Estimated by a model fitted to DFT

Within ML-predicted r2SCAN+rVV10, P6/mmm HfB2(0001) on P63/mmc Re(10-10) is found to have an ideal work of separation of 5.41 J m⁻².
HfW₂ (100) [Fd3̄m]/AuZn (111) [Pm3̄m] was studied in ML-predicted r2SCAN+rVV10, where its ideal work of separation equals 4.05 J m⁻².
Nb₄N₅ (100) [I4/m]/TiSi₂ (010) [Fddd] was studied in ML-predicted r2SCAN+rVV10, where its ideal work of separation equals 2.29 J m⁻².
Within ML-predicted r2SCAN+rVV10, P6/mmm TiB2(0001) on Fm-3m Rb2O(111) (remark: this method failed a lab check: work of separation) is found to have an ideal work of separation of 0.77 J m⁻².
Within ML-predicted r2SCAN+rVV10, CoGa₃ (001) [P4₂/mnm]/Cu₂GeTe₃ (010) [Imm2] is found to have an ideal work of separation of 1.26 J m⁻².
Within ML-predicted r2SCAN+rVV10, Cmcm VB(010) on P63/mmc LaSeF(10-10) (remark: this method failed a lab check: work of separation) is found to have an ideal work of separation of 0.9 J m⁻².
Within ML-predicted r2SCAN+rVV10, LaNbO₄ (221̄) [C2/c]/ZnWO₄ (110) [P2/c] is found to have an ideal work of separation of 1.21 J m⁻².
TiRe (100) [Pm3̄m]/Ta₃Al₂C (100) [P4₁32] was studied in ML-predicted r2SCAN+rVV10, where its ideal work of separation equals 6.4 J m⁻².
ScPt (111) [Pm3̄m]/CsO (011) [Immm] was studied in ML-predicted r2SCAN+rVV10 (remark: this method failed a lab check: work of separation), where its ideal work of separation equals 0.61 J m⁻².
Within ML-predicted r2SCAN+rVV10, the Pd (001)/MgWO₄ (1̄11) interface (remark: this method failed a lab check: a work of adhesion's change between two substrates) is found to have an ideal work of separation of 0.94 J m⁻².
TaGe₂ (0001) [P6₂22]/As₂Se₃ (010) [P2₁/c] was studied in ML-predicted r2SCAN+rVV10 (remark: this method failed a lab check: work of separation), where its ideal work of separation equals 0.97 J m⁻².
Within ML-predicted r2SCAN+rVV10, YP (100) [Fm3̄m]/La₂O₃ (0001) [P3̄m1] (remark: this method failed a lab check: work of separation) is found to have an ideal work of separation of 0.98 J m⁻².
Within ML-predicted r2SCAN+rVV10, Ni (110) [Fm3̄m]/RbSmO₂ (101̄4) [R3̄m] (remark: this method failed a lab check: work of separation) is found to have an ideal work of separation of 1.53 J m⁻².
Cu(001) on PbF2(111) (fluorite structure) was studied in ML-predicted r2SCAN+rVV10 (remark: this method failed a lab check: a work of adhesion's change between two substrates), where its ideal work of separation equals 0.73 J m⁻².
CoSi₂ (111) [Fm3̄m]/AgScO₂ (011̄2) [R3̄m] was studied in ML-predicted r2SCAN+rVV10 (remark: this method failed a lab check: work of separation), where its ideal work of separation equals 1.51 J m⁻².
C2/m Hf2Te(001) on I4/mcm Ba3SiO5(001) was studied in ML-predicted r2SCAN+rVV10 (remark: this method failed a lab check: work of separation), where its ideal work of separation equals 1.27 J m⁻².
6H SiC(0001)B on I41/amd GdVO4(110) was studied in ML-predicted r2SCAN+rVV10, where its ideal work of separation equals 1.8 J m⁻².
Pm-3m HfRu(110) on Fm-3m Pt(110) was studied in ML-predicted r2SCAN+rVV10, where its ideal work of separation equals 5.16 J m⁻².
Within ML-predicted r2SCAN+rVV10, IrO₂ (100) [P4₂/mnm]/Na₂PtO₂ (010) [Immm] (remark: this method failed a lab check: work of separation) is found to have an ideal work of separation of 1.83 J m⁻².
TiAl (101) [P4/mmm]/Pt₃Ge (101) [I4/mcm] was studied in ML-predicted r2SCAN+rVV10, where its ideal work of separation equals 4.38 J m⁻².
Nb₄N₅ (001) [I4/m]/CdS (112̄0) [P6₃mc] was studied in ML-predicted r2SCAN+rVV10 (remark: this method failed a lab check: work of separation), where its ideal work of separation equals 1.06 J m⁻².
Within ML-predicted r2SCAN+rVV10, P4/mbm V3B2(201) on I41/amd ThCl4(101) (remark: this method failed a lab check: work of separation) is found to have an ideal work of separation of 1.18 J m⁻².
CuAu (110) [P4/mmm]/WTe₂ (001) [Pmn2₁] was studied in ML-predicted r2SCAN+rVV10, where its ideal work of separation equals 0.96 J m⁻².
ThGe (100) [Fm3̄m]/FeCo (110) [Pm3̄m] was studied in ML-predicted r2SCAN+rVV10, where its ideal work of separation equals 3.15 J m⁻².